# Surrogate-model predictions (not simulated directly)

We ran ML-r2SCAN+rVV10 on NiWSe2Cl2 in P3m1 and found that its mean electron effective mass is 1.02 electron masses.
We ran ML-r2SCAN+rVV10 on Lu2GeI2 in R-3m and found that its mean electron effective mass is 0.35 electron masses.
We ran ML-DFT (r2SCAN) on BaAgSF in P1 and found that its mean electron effective mass is 0.44 electron masses.
When Bi6PtO8(VO4)2 in C2 is calculated with ML-DFT (r2SCAN), the mean electron effective mass is 2.14 electron masses.
We ran ML-DFT (r2SCAN) on ordered Cs2.5Rb2.5TlF6 in Ibam and found that its mean electron effective mass is 1.19 electron masses.
When VSn2MoPO12 in P2/c is calculated with ML-DFT (r2SCAN), the mean electron effective mass is 3.6 electron masses.
When C9H10I2N2 in P-1 is calculated with ML-r2SCAN+rVV10, the mean electron effective mass is 4.5 electron masses.
When KPbScF6 in P-31c is calculated with ML-DFT (r2SCAN), the mean electron effective mass is 1.54 electron masses.
When Mg2ZnB6O12 in P-1 is calculated with ML-DFT (r2SCAN), the mean electron effective mass is 0.60 electron masses.
When KMnO4 in Pnma is calculated with ML-DFT (r2SCAN), the mean electron effective mass is 7.0 electron masses.
We ran ML-DFT (r2SCAN) on Sr2Ge3O8 in R-3m and found that its mean electron effective mass is 0.37 electron masses.
We ran ML-DFT (r2SCAN) on Mg(IO3)2 in P21 and found that its mean electron effective mass is 1.78 electron masses.
We ran ML-DFT (r2SCAN) on Sr10TiTe3O21 in Pa-3 and found that its mean electron effective mass is 0.67 electron masses.
When Tl2F2N in R-3m is calculated with ML-r2SCAN+rVV10, the mean electron effective mass is 0.58 electron masses.
We ran ML-DFT (r2SCAN) on NaSrLaF6 in P3 and found that its mean electron effective mass is 30 electron masses.
We ran ML-DFT (r2SCAN) on CsAg2AlF6 in R-3 and found that its mean electron effective mass is 0.59 electron masses.